Rough figures, taken from calculations and perturbed at random

| Formula | Space group | Case | Theory | Remark | CBM-referenced depth of ε(+4/+3) [eV] |
|---|---|---|---|---|---|
| wurtzite AlN | P63mc | nearest-neighbour pair of the N monovacancy and substitutional Hf on the Al site | approximate HSE06 | Hf_Al–v_N(+4) may not be converged; at or just beyond a band edge in HSE06 | 5.79 |